Formula	Space group	Theory	αV/3 at 300 K (r2SCAN) [10⁻⁶/K]
cubic yttrium tantalate	I-43m, cubic	ML-r2SCAN, quasi-harmonic to first order	8.6
trigonal Sc8NiSn6Pd2Pt3	P3m1, trigonal	ML-r2SCAN, quasi-harmonic to first order	10.1